Predictions of a model fitted to DFT for known or invented materials (not simulated directly)

Cl on O's site in Li8PbO6 (R-3) was studied in ML-HSE06 (remark: further charges may be stable), where its (0/−) level relative to the valence band maximum equals 3.54 eV.
Within ML-HSE06 with spin–orbit coupling, a Cd<sub>0.125</sub>Mg<sub>0.875</sub>S<sub>0.9375</sub>Se<sub>0.0625</sub>/GaP<sub>0.6875</sub>As<sub>0.3125</sub> heterostructure, strained to GaAs (001) (remark: this method failed a lab check) is found to have a conduction band offset E<sub>c</sub>(GaAs<sub>0.3125</sub>P<sub>0.6875</sub>) − E<sub>c</sub>(Cd<sub>0.125</sub>Mg<sub>0.875</sub>S<sub>0.9375</sub>Se<sub>0.0625</sub>) of -0.15 eV.
LaGe<sub>4</sub>Sb<sub>3</sub>S<sub>12</sub> (R-3) was studied in ML-r²SCAN, where its ε<sub>∞</sub> (r2SCAN) equals 7.91.
Within ML-r²SCAN, Y<sub>6</sub>Si<sub>2</sub>PRh<sub>6</sub> (P3m1) is found to have a plasma frequency of 2.62 eV.
a BiScO<sub>3</sub>/SrHfO<sub>3</sub> heterostructure, strained to BaTiO<sub>3</sub> (001) was studied in an ML model of a dielectric-dependent hybrid with spin–orbit coupling (remark: this method failed a lab check), where its valence band offset E<sub>v</sub>(BiScO<sub>3</sub>) − E<sub>v</sub>(SrHfO<sub>3</sub>) equals 1.31 eV.
Zr on Y's site in La3YO6 (R-3) was studied in ML-r2SCAN with HSE06 band edges (remark: further charges may be stable), where its (0/−) level relative to the valence band maximum equals 5.10 eV.
an In<sub>0.6875</sub>Al<sub>0.3125</sub>As<sub>0.875</sub>P<sub>0.125</sub>/In<sub>0.125</sub>Al<sub>0.625</sub>Ga<sub>0.25</sub>As<sub>0.5</sub>Sb<sub>0.5</sub> heterostructure, strained to InP (001) was studied in ML-HSE06 with spin–orbit coupling (remark: this method failed a lab check), where its valence band offset E<sub>v</sub>(In<sub>0.6875</sub>Al<sub>0.3125</sub>As<sub>0.875</sub>P<sub>0.125</sub>) − E<sub>v</sub>(In<sub>0.125</sub>Al<sub>0.625</sub>Ga<sub>0.25</sub>As<sub>0.5</sub>Sb<sub>0.5</sub>) equals -0.35 eV.
Within ML-r²SCAN, Mn<sub>15</sub>Al<sub>31</sub>V (P4/mbm) is found to have an average linear thermal expansion coefficient at room temperature of 13.8 ppm/°C.
an In<sub>0.8125</sub>Ga<sub>0.1875</sub>As<sub>0.3125</sub>P<sub>0.6875</sub>/InP<sub>0.625</sub>As<sub>0.375</sub> heterostructure, strained to InP (110) was studied in ML-HSE06 with spin–orbit coupling (remark: this method failed a lab check), where its valence band offset E<sub>v</sub>(In<sub>0.8125</sub>Ga<sub>0.1875</sub>As<sub>0.3125</sub>P<sub>0.6875</sub>) − E<sub>v</sub>(InAs<sub>0.375</sub>P<sub>0.625</sub>) equals -0.09 eV.
Within ML-r²SCAN, RbHgScF<sub>6</sub> (P312) is found to have a compression modulus of 31.1 GPa.
Y<sub>8</sub>Bi<sub>7</sub>Se<sub>9</sub> (Cmm2) was studied in ML-r2SCAN+rVV10, where its compression modulus equals 64 GPa.
Within ML-r²SCAN, a dilute Mg dopant in Pd (Fm-3m) is found to have an enthalpy of solution from the pure element of -2.21 eV.
Hg2GeTe2Se2 (I-42m) was studied in ML-r2SCAN and r2SCAN+rVV10, where its ε<sub>s</sub> equals 20.8.
the Al(111)–Nb<sub>2</sub>O<sub>5</sub>(110) interface was studied in ML-r2SCAN+rVV10 with HSE06 band edges, where its electron barrier height equals 0.48 eV.
Within ML-HSE06 with spin–orbit coupling, Al0.75Ga0.25As0.375Sb0.625/In0.3125Al0.6875P on InAs(001) (remark: this method failed a lab check) is found to have a valence band offset E<sub>v</sub>(Al<sub>0.75</sub>Ga<sub>0.25</sub>As<sub>0.375</sub>Sb<sub>0.625</sub>) − E<sub>v</sub>(In<sub>0.3125</sub>Al<sub>0.6875</sub>P) of 0.51 eV.
Within ML-r2SCAN+rVV10 with HSE06 band edges, the Co(0001)–BaWO<sub>4</sub>(001) interface is found to have an electron barrier height of 2.02 eV.